Output of a DFT surrogate for materials that may not exist:

Zn2InPd2 (R-3m); ML-r2SCAN; E 81 GPa